Estimates, from a fitted model

Columns: ML-estimated band gap [eV]; ML-estimated atomic volume [Å³]
CsLi8(B7O12)3 | 7.1 9.90
BaP10Ge7 | 1.2 21.8
K2AgTaSe4 | 2.3 30.6
Sn0.04Pb0.96Se | 0.16 28.7
CuGe0.15Ga0.85Te2 | 1.0 27.0
KInSn2S5.7Se0.3 (space group R-3m) | 2.1 26.0
Bi0.21Sb0.79SI | 1.7 29.7
Tl4AsS3 | 1.5 26.9
Ga4As3P0.25N0.75 (space group F-43m) | 1.1 20.1
LiFeS2 (space group Pna2_1) | 1.3 19.66
InGaSe3 | 2.1 26.5
Li0.85Cu1.15ZnSnS4 | 1.8 20.4
Ga3Ag3GeSe8 | 1.9 24.3
Rb2EuGeSe4 | 2.0 31.7
SnBaS3 (space group C2/m) | 1.7 24.9
Rb0.1K0.9PbI3 | 2.1 41.8